Crystal & Method & Ideal work of separation (unrelaxed) [J m⁻²] \\
\hline
Au (110)/1L-WSi2N4 & ML-r2SCAN+rVV10 & 0.51 \\
NbSe2/1L-GaSe & ML-r2SCAN+rVV10 & 0.26 \\
Td-MoTe2/1L-MoSe2 & ML-r2SCAN+rVV10 & 0.27 \\
monolayer MoS2 on VN(100) & ML-r2SCAN+rVV10 & 0.68 \\
monolayer TiS3 on Re(10-10) & ML-r2SCAN+rVV10 & 5.09 \\
Co (0001)/1L-GaSe & ML-r2SCAN+rVV10 & 0.81 \\
ZrN (100)/1L-WSe2 & ML-r2SCAN+rVV10 & 0.96 \\
Cd (10-10)/1L-PtTe2 & ML-r2SCAN+rVV10 & 0.52 \\
Ta (100)/1L-antimonene & ML-r2SCAN+rVV10 & 4.82 \\
CoSi2 (111)/1L-PdS2 & ML-r2SCAN+rVV10 & 1.14 \\
monolayer WS2 on Td-MoTe2 & ML-r2SCAN+rVV10 & 0.26 \\
NiSi2 (110)/1L-GaTe & ML-r2SCAN+rVV10 & 0.34 \\